crystal  method  remark  ΔE_form [eV/atom]
amorphous As36Si15Se49  ML-r2SCAN+D3  a learned potential made the glass  -0.14
amorphous Si8Se92  ML-r2SCAN+D3  a learned potential made the glass  -0.02
melt-quenched amorphous Ge30S6Sb27Se37  ML-r2SCAN+D3  a learned potential made the glass  -0.08
amorphous Sb44Ge56  ML-r2SCAN+D3  a learned potential made the glass  -0.04
melt-quenched amorphous Ge20Sb21Se59  ML-r2SCAN+D3  a learned potential made the glass  -0.17
amorphous Al44Ta23Sr22Si11 oxide  ML-r2SCAN  a learned potential made the glass  -3.14
amorphous Se oxynitride with 35% N  ML-r2SCAN  a learned potential made the glass  -1.00
melt-quenched amorphous Ga0.69Al0.25La0.06OxNy (N/(N+O) = 0.11)  ML-r2SCAN  a learned potential made the glass  -2.38